Estimated by a model fitted to DFT

{"formula": "diamond-cubic Ge", "case": "vanadium interstitial migration, +3 charge state", "xc": "ML-predicted DFT-r2SCAN", "migration barrier [eV]": 0.94}